Estimates, from a fitted model

Columns: ML-estimated Debye temperature Θ_D [K]; ML-estimated thermal conductivity [W/(cm K)]
K3TlMo0.25Au4.75, 130 0.132
BaCrNiN2, 380 0.058
Cs3.76Ag0.24CuSe4HO0.5, 130 0.00409
BaCa2Bi2, 180 0.0223
Eu(AgGe)2, 230 0.245
Rh5Cu2, 430 0.81
F, 160 0.0233
NaFeSe2, 190 0.0285
LaRhIn, 210 0.119
As2Sr, 240 0.0123
LaFe2B2, 440 0.173
ZrNi4Sb2, 320 0.082
La0.25Ba0.75Ag0.97Sb2, 210 0.0303
CaYb2Te4, 170 0.0113
TbGa0.91Al0.09Ge, 310 0.127
ErFePO0.97Cl0.03 (P4/nmm), 360 0.0387
RuAlO4 (P21/c), 670 0.115
Re5SiB2, 380 0.163
Cd17N3Ce2, 200 0.089
YTi, 280 0.148
GdIrGa3, 250 0.120
RhTi3, 250 0.103
RhS4Sb, 270 0.057
Ba2Mg2MnAs2S2, 270 0.0172